ML estimates (not simulated directly)

Formula & Symmetry & System & Functional & Remark & Result \\
\hline
glassy lead germanium oxide (Pb0.65Ge0.35O1.35) & - & - & ML-r²SCAN+rVV10 & a learned potential made the glass & Young's modulus E 35.1 GPa \\
AgNbO3/SrHf0.5Ti0.5O3 on AgNbO3(001) & - & - & an ML model of a dielectric-dependent hybrid + spin-orbit coupling & this method failed a lab check & hole barrier from AgNbO3 into SrHf0.5Ti0.5O3 1.02 eV \\
amorphous Ge26Ga20S44Te10 & - & - & ML-r²SCAN+D3 & a learned potential made the glass & predicted bandgap without tail states 1.74 eV \\
TiAs2O7 & P2_1/c, no. 14 & - & ML-r²SCAN & - & bulk elastic modulus 43.1 GPa \\
HfGe2 (021) covered by YGe (001) & - & - & ML-r²SCAN+rVV10 & this method failed a lab check & ideal work of separation 1.83 J m-2 \\
UPt4Hg & F-43m & (100) surface & ML-r²SCAN & - & workfunction 4.35 eV \\
Pt5Te8 & P-3m1, no. 164 & - & ML-r²SCAN & - & unscreened plasma frequency 3.22 eV \\
Al (001) coating on SrO-ended SrTiO3 (001) & - & - & ML-r²SCAN+rVV10 with HSE06 band edges & - & n-SBH 0.09 eV \\
interface between Ta3Co and amorphous ZrO2, interfacial oxygen 7 nm⁻² & - & - & ML-r²SCAN & a learned potential made the glass & W_sep (unrelaxed) 3.05 J m-2 \\
glassy tin magnesium oxide (Sn0.67Mg0.33O1.67) & - & - & ML-r²SCAN with HSE06's shift & a learned potential made the glass; this method failed a lab check & predicted optical band gap (Tauc) 2.66 eV \\
Nd3AgIn2 & P-3m1 & (01-14) surface & ML-r²SCAN & - & workfunction 3.42 eV \\
Sr3Al3Sn2SbO14 & P321, no. 150 & Sb vacancy defect & ML-r²SCAN with HSE06 band edges & further charges may be stable & (0/1−) thermodynamic transition level above the valence band edge 2.01 eV \\
AlGa3N4 (010) [wurtzite (11-20)] grown on Sb2S3 (100) & - & - & ML-r²SCAN+rVV10 with HSE06 band edges & - & hole barrier from AlGa3N4 into Sb2S3 -0.78 eV \\
SbIn2Se3 & Immm, no. 71 & - & ML-r²SCAN+rVV10 & - & modulus of rigidity 20.4 GPa \\
bilayer CuBiP2Se6 (space group 148) & - & - & ML-r²SCAN+rVV10 & this method failed a lab check & W_sep 0.271 J m-2 \\
Ti4Nb6CdSn4C8 & P2/m, no. 10 & - & ML-r²SCAN & - & formation energy -0.63 eV per atom \\